Machine-learning estimates, not calculations

ML-r2SCAN+rVV10 run on Cu2SiS3(010) [Cc] on a CaO(100) [Fm-3m] substrate finished: work of separation = 0.85 J/m²
ML-r2SCAN+rVV10 run on LiI(100) [Fm-3m] on an InAs(110) [F-43m] substrate finished: work of separation = 0.36 J/m²
ML-r2SCAN+rVV10 run on YNi2(100) [Fd-3m] on an In(110) [I4/mmm] substrate finished: work of separation = 2.5 J/m²
ML-r2SCAN+rVV10 run on Cu3Au(110) [Pm-3m] on a Sr3GeO(100) [Pnma] substrate (remark: this method failed a lab check: work of separation) finished: work of separation = 1.73 J/m²
ML-r2SCAN+rVV10 run on F-43m LuNiSb(110) on Fm-3m GeTe(110) finished: work of separation = 1.88 J/m²
ML-r2SCAN+rVV10 run on YSi(010) [Cmcm] on a La2BiO2(101) [I4/mmm] substrate finished: work of separation = 1.66 J/m²
ML-r2SCAN+rVV10 run on P21/c Co2Al9(001) on P63cm GdInO3(10-10) (remark: this method failed a lab check: work of separation) finished: work of separation = 2.08 J/m²
ML-r2SCAN+rVV10 run on In(101) [I4/mmm] on a LaZn5(10-10) [P6/mmm] substrate finished: work of separation = 1.81 J/m²
ML-r2SCAN+rVV10 run on MnO2(110) [P42/mnm] on an InP(100) [F-43m] substrate finished: work of separation = 1.45 J/m²
ML-r2SCAN+rVV10 run on R-3m RbLuO2(0001) on Ibam SiSe2(100) finished: work of separation = 0.18 J/m²
ML-r2SCAN+rVV10 run on Ba3As2O8(01-12) [R-3m] on a CaHCl(001) [P4/nmm] substrate finished: work of separation = 0.45 J/m²
ML-r2SCAN+rVV10 run on Pm-3m VTc(110) on R-3 Ba2BiSbO6(11-20) (remark: this method failed a lab check: work of separation) finished: work of separation = 2.97 J/m²
ML-r2SCAN+rVV10 run on Ir(111) on YB6(111) (calcium hexaboride structure) (remark: this method has passed no lab check, and failed one on pairs that react) finished: work of separation = 3.53 J/m²
ML-r2SCAN+rVV10 run on ScPdSb(110) [F-43m] on a La2Hf2O7(110) [Fd-3m] substrate finished: work of separation = 1 J/m²
ML-r2SCAN+rVV10 run on P21/m ZrTe3(10-1) on F-43m GaAs(110) (remark: this method failed a lab check: work of separation) finished: work of separation = 0.71 J/m²
ML-r2SCAN+rVV10 run on R-3c Ga2O3(01-12) on P63/mmc BaAgSb(10-10) finished: work of separation = 0.89 J/m²
ML-r2SCAN+rVV10 run on Ni3Ge(100) [Pm-3m] on a TaN(10-10) [P-62m] substrate finished: work of separation = 4.87 J/m²
ML-r2SCAN+rVV10 run on I4/mmm Y2BiO2(001) on P63/mmc MgMoN2(10-12) (remark: this method failed a lab check: work of separation) finished: work of separation = 2.46 J/m²
ML-r2SCAN+rVV10 run on MgI2(0001) [P-3m1] on a Cd2GeAs4(100) [Pnma] substrate finished: work of separation = 0.2 J/m²
ML-r2SCAN+rVV10 run on Bi(0001) on a SrMoO3(110) (cubic perovskite structure) substrate (remark: this method has passed no lab check, and failed one on pairs that react) finished: work of separation = 0.63 J/m²
ML-r2SCAN+rVV10 run on Ni2B(101) [I4/mcm] on a BiInO3(110) [Pna21] substrate (remark: this method failed a lab check: work of separation) finished: work of separation = 1.27 J/m²
ML-r2SCAN+rVV10 run on BN(0001) [P63/mmc] on a Sr4P2O(110) [I4/mmm] substrate finished: work of separation = 0.32 J/m²
ML-r2SCAN+rVV10 run on R-3c AlF3(0001) on P3121 AlPO4(0001) finished: work of separation = 2.97 J/m²
ML-r2SCAN+rVV10 run on PtGe2(110) [Pnnm] on an YPd3(110) [Pm-3m] substrate finished: work of separation = 3.09 J/m²